A fitted model's guesses for materials that may not exist:

Ba4Ti3O10(001) [Pbca], from the bulk band edges / ML-DFT (r2SCAN) / E_vac − E_VBM: 3.6 eV
Al0.8125Ga0.1875As0.875P0.125/In0.4375Al0.125Ga0.4375P on GaP(001) / ML-HSE06+SOC (remark: this method failed a lab check) / valence band offset of Al0.8125Ga0.1875As0.875P0.125 with respect to In0.4375Al0.125Ga0.4375P: 0.1 eV
Sc2B3(131) [Cmcm] / ML-RPBE / RPBE E_ad(OH): -2.2 eV
ErAg3Ga9 [I4/mmm] / ML-DFT (r2SCAN) / plasma frequency ω_p: 5.1 eV
Sn2RhAl3 [R-3m], (0001) surface / ML-DFT (r2SCAN) / work function φ: 4.5 eV
BiTeO4 [C2], Bi vacancy (V_{Bi}) / ML-r2SCAN with HSE06 band edges (remark: further charges may be stable) / (+/0) level relative to the valence band maximum: 1.2 eV
bilayer La2PS2 / ML-r2SCAN+rVV10 (remark: this method failed a lab check) / interfacial work of separation: 0.32 J/m2
a-Tb0.6Si0.4O1.7 gate dielectric on 4H-SiC / ML-r2SCAN with hybrid band edges (remark: a learned potential made the glass; this method failed a lab check; 4f levels left out) / conduction band discontinuity (barrier for electrons): 1.3 eV
PbTiO3/YSc0.5Lu0.5O3 on BaHf0.25Ti0.75O3(001) / an ML model of a dielectric-dependent hybrid+SOC (remark: this method failed a lab check) / conduction band offset of YSc0.5Lu0.5O3 with respect to PbTiO3: 3.5 eV
Y3MgRu [Im-3m] / ML-DFT (r2SCAN) / estimated E_gap: 0.0 eV
a-Se0.58Te0.18Ge0.15S0.09 / ML-DFT (r2SCAN) (remark: a learned potential made the glass) / ε(0): 11
In0.9375Ga0.0625As0.75Sb0.25/AlAs0.125Sb0.875 on AlSb(001) / ML-HSE06+SOC (remark: this method failed a lab check) / valence band offset of In0.9375Ga0.0625As0.75Sb0.25 with respect to AlAs0.125Sb0.875: 0.1 eV
Pbcn CaNb2O6(010) on F-43m AlP(110) / ML-r2SCAN+rVV10 with HSE06 band edges / valence band offset of CaNb2O6 with respect to AlP: -3.3 eV
TiOs in contact with InAlAs2 (110) / ML-DFT (r2SCAN) / interfacial energy: 1.2 J/m2
Ba3In2O5Se [P4/mmm] / ML-DFT (r2SCAN) (remark: without LO-TO splitting) / highest-frequency Γ mode without LO–TO splitting: 672 cm-1
TiAl in contact with Ga2AsP (001) / ML-DFT (r2SCAN) / interfacial energy: 0.2 J/m2
MgAl2C2 [P-3m1], H interstitial defect (H_{i}), in the growth that favours it most / ML-r2SCAN with HSE06 band edges (remark: further charges may be stable) / energy of defect formation with the Fermi level at the gap centre: 1.7 eV
MgHg4S5 [I-4m2], Mg and S on each other's sites, charge: 0 / ML-r2SCAN+rVV10 / energy cost of swapping two nearby atoms: 3.3 eV
rhombohedral Gd2Co17 / ML-DFT (r2SCAN) / plasma frequency ω_p: 3.5 eV
tetragonal BaO2 (110) covered by X1-La2SiO5 (010) / ML-r2SCAN+rVV10 with HSE06 band edges / valence band offset of La2SiO5 with respect to BaO2: -1.1 eV
Rb2Hg6S7 [P4_2nm] / ML-DFT (r2SCAN) / isotopically pure average lattice thermal conductivity at 300 K (r2SCAN, BTE): 0.32 W m-1 K-1
a-Ti0.51Si0.41Mg0.08O1.92 / ML-DFT (r2SCAN) (remark: a learned potential made the glass) / ε(0): 12
cubic Li2S (110) on tetragonal AlGaAs2 (100) [zincblende (110)] / ML-r2SCAN+rVV10 (remark: this method failed a lab check) / separation work: 1.4 J/m2
NdErS3 [Pnma] / ML-DFT (r2SCAN) / electron effective mass: 0.5 mₑ
YHfNbO6 [P2/c] / ML-DFT (r2SCAN) / ε_∞: 4.6
cubic ErSb (100) contact on triclinic In4Sn3O12 (001) / ML-r2SCAN+rVV10 with HSE06 band edges (remark: this method failed a lab check; 4f levels left out) / n-type Schottky barrier: -0.5 eV
Mg15BeSnSi15As32(110) [P1] / ML-DFT (r2SCAN) / surface energy: 0.7 J/m2
MgSe [P6422] / ML-DFT (r2SCAN) / ε_∞: 5.0
amorphous silicon lanthanum oxynitride (La/(Si+La) = 0.45, N/(N+O) = 0.12) / ML-DFT (r2SCAN) (remark: a learned potential made the glass) / energy of formation (E_form): -3.1 eV/atom
SrLa2Si2 [P4/mbm] / ML-DFT (r2SCAN) (remark: without LO-TO splitting) / highest-frequency Γ mode without LO–TO splitting: 276 cm-1
Li3Sr2TaS6 [C2/m] / ML-DFT (r2SCAN) / hole effective mass: 0.9 mₑ
KV6O11 [P2_1] / ML-r2SCAN+U / hole effective mass: 5 mₑ